Neural-network predictions.

We ran ML-r2SCAN on the Li impurity in Pt at T = 900 K and found that its free energy of segregation to grain boundaries is 0.04 eV.
When La in Pd at 600 K is calculated with ML-r2SCAN, the free energy of segregation to grain boundaries is -0.94 eV.
We ran ML-r2SCAN on the La impurity in Pt at T = 450 K and found that its free energy of segregation to grain boundaries is -1.42 eV.
When the Sc impurity in Cu at T = 900 K is calculated with ML-r2SCAN, the free energy of segregation to grain boundaries is -0.78 eV.
When W in Al at 900 K is calculated with ML-r2SCAN, the free energy of segregation to grain boundaries is -0.34 eV.
When the Au impurity in Al at T = 500 K is calculated with ML-r2SCAN, the free energy of segregation to grain boundaries is -0.45 eV.
We ran ML-r2SCAN on the Ta impurity in Ru at T = 900 K and found that its free energy of segregation to grain boundaries is -0.25 eV.
We ran ML-r2SCAN on Tl in Cu at 400 K and found that its free energy of segregation to grain boundaries is -0.77 eV.